{"formula": "Sr2MgGe2OSe6", "sg": "P-421m", "case": "(110) surface, from the bulk band edges", "xc": "ML-DFT (r2SCAN)", "ionization potential [eV]": 6.09}
{"formula": "Cs₃ScP₂O₈", "sg": "P-3m1", "case": "(10-12) slab, from the bulk band edges", "xc": "ML-DFT (r2SCAN)", "ionization potential [eV]": 5.75}
{"formula": "RbAs₄O₆N₃", "sg": "C2/m", "case": "(13-3) slab, from the bulk band edges", "xc": "ML-hybrid DFT (HSE06)", "ionization potential [eV]": 6.05}
{"formula": "U₃NpRb₄K₄Se₁₂", "sg": "P6₃/mmc", "case": "(10-14) slab, from the bulk band edges", "xc": "ML-r2SCAN+rVV10", "ionization potential [eV]": 3.74}
{"formula": "VMg₅O₆", "sg": "C2/m", "case": "(131) slab, from the bulk band edges", "xc": "ML-hybrid DFT (HSE06)", "ionization potential [eV]": 2.91}
{"formula": "BaBi2Se4", "sg": "R-3m", "case": "(0001) surface, from the bulk band edges", "xc": "ML-r2SCAN+rVV10", "ionization potential [eV]": 5.90}
{"formula": "V₂YCaO₆", "sg": "P2₁", "case": "(20-1) slab, from the bulk band edges", "xc": "ML-r2SCAN+U", "ionization potential [eV]": 4.06}
{"formula": "AlBiBa₂O₆", "sg": "P-3m1", "case": "(01-13) slab, from the bulk band edges", "xc": "ML-DFT (r2SCAN)", "ionization potential [eV]": 5.75}